Surrogate-model predictions

Cs(100) with an Au(111) overlayer | ML-predicted r²SCAN+rVV10 | ideal work of separation (W_sep): 1.22 J/m^2
TiSi(001) with a MnPt(110) overlayer | ML-predicted r²SCAN+rVV10 | ideal work of separation (W_sep): 3.32 J/m^2